| Compound | Space group | Method | Zero-point energy [meV atom⁻¹] |
|---|---|---|---|
| Li2ZnGeTeS3 | Cm | ML-DFT-r2SCAN | 42 |
| YWN3 | Pm | ML-DFT-r2SCAN | 73 |
| sulfur trioxide | P21/c | ML-DFT-r2SCAN | 103 |
| BaCaTi2N4 | P4mm | ML-DFT-r2SCAN | 64 |
| Th2Zr3Nb5N15 | Pbcn | ML-DFT-r2SCAN | 69 |
| GeSi2P4 | C2 | ML-DFT-r2SCAN | 55 |
| TiNi4Ge3P8 | P63/mmc | ML-DFT-r2SCAN | 45 |
| Cd3Te2Se | P3m1 | ML-r2SCAN+rVV10 | 20 |
| V4Mn3C2 | I4/mmm | ML-DFT-r2SCAN | 60 |
| Sr5Y8Zn4O21 | I4/m | ML-DFT-r2SCAN | 54 |
| Ba5Bi3 | P63/mcm | ML-r2SCAN+rVV10 | 12 |
| MgCd3O4 | Cm | ML-DFT-r2SCAN | 54 |